Within ML-r2SCAN+rVV10, aluminum-arsenic-antimony-sulfur glass (11 at.% Al, 35 at.% As, 27 at.% Sb and 27 at.% S) (remark: a learned potential made the glass) is found to have an E-modulus of 34.4 GPa. Si<sub>22.6</sub>La<sub>6.6</sub>Ti<sub>3.8</sub>Al<sub>1.7</sub>O<sub>65.3</sub> glass was studied in ML-r2SCAN+rVV10 (remark: a learned potential made the glass), where its E-modulus equals 70 GPa. tantalum-silicon-carbon-hydrogen glass (27 at.% Ta, 53 at.% Si, 15 at.% C and 5 at.% H, mass density 2.540 g cm⁻³) was studied in ML-r2SCAN+rVV10 (remark: a learned potential made the glass), where its E-modulus equals 176 GPa. Within ML-DFT-r2SCAN, glassy tungsten-molybdenum-boron (66 at.% W, 7 at.% Mo and 27 at.% B) (remark: a learned potential made the glass; the modulus is about 15% above a fully relaxed glass's) is found to have an E-modulus of 273 GPa.